Surrogate-model predictions

{"compound": "Fm-3m TiC(100) on P42/mnm MgH2(110)", "method": "surrogate r²SCAN+rVV10", "remark": "this method failed a lab check: work of separation", "separation work [J/m2]": 1.3}
{"compound": "P6222 TaGe2(10-10) on Cmcm ScGe2(010)", "method": "surrogate r²SCAN+rVV10", "separation work [J/m2]": 2.6}
{"compound": "Pm-3m RuAl(100) on Pnma CaSc2O4(001)", "method": "surrogate r²SCAN+rVV10", "remark": "this method failed a lab check: work of separation", "separation work [J/m2]": 2}
{"compound": "titanium(III) oxide (0001) with a lanthanum monoselenide (100) overlayer", "method": "surrogate r²SCAN+rVV10", "separation work [J/m2]": 1.6}
{"compound": "cubic gallium nitride (110) with a LaRu₂(110) overlayer", "method": "surrogate r²SCAN+rVV10", "remark": "this method failed a lab check: work of separation", "separation work [J/m2]": 2.9}
{"compound": "Ta₃B₂(100) with a niobium arsenide (101) overlayer", "method": "surrogate r²SCAN+rVV10", "separation work [J/m2]": 3.7}
{"compound": "BaCu₂Se₂(100) with a potassium tantalate (110) overlayer", "method": "surrogate r²SCAN+rVV10", "separation work [J/m2]": 1.2}
{"compound": "Ti₃Ge(101) with a Pd₃B(010) overlayer", "method": "surrogate r²SCAN+rVV10", "separation work [J/m2]": 3.9}
{"compound": "Ga₃PO₇(11-20) with a rhodium silicide (100) overlayer", "method": "surrogate r²SCAN+rVV10", "remark": "this method failed a lab check: work of separation", "separation work [J/m2]": 2.2}
{"compound": "fcc cobalt(111) with a gadolinium antimonide (100) overlayer", "method": "surrogate r²SCAN+rVV10", "separation work [J/m2]": 2.6}
{"compound": "CaMgC₂O₆(10-11) with a zinc hexafluorostannate (01-12) overlayer", "method": "surrogate r²SCAN+rVV10", "separation work [J/m2]": 0.6}
{"compound": "F-43m BeSe(110) on P213 FeSi(110)", "method": "surrogate r²SCAN+rVV10", "separation work [J/m2]": 0.8}